Formula & Symmetry & System & Method & Remark & Result \\
\hline
triclinic ReSb5O12(SO4)4 & P-1, No. 2 & - & ML-r2SCAN+rVV10 & - & hole mass 12.6 m_e \\
Na2MgSbBr & P4/nmm & interstitial H & an ML model of the study of a defect (r2SCAN, against HSE06's band edges) & further charges may be stable & defect's formation energy in mid-gap, under the growth that favours it 1.57 eV \\
P63/mmc BN(0001) on I4/mmm Rb2CaH4(001) & - & - & ML-r2SCAN+rVV10 & this method failed a lab check & work of separation 0.25 J/m² \\
hexagonal NdGeC6 & P6/mmm, No. 191 & (0001) surface & ML-r2SCAN+rVV10 & - & surface energy 0.21 J/m² \\